Estimates for ideal, clean interfaces

* CaFe2O4-type SrY2O4(001) with a cubic CsHgF3(100) overlayer: ML-estimated r²SCAN+rVV10 W_sep 1.76 J/m²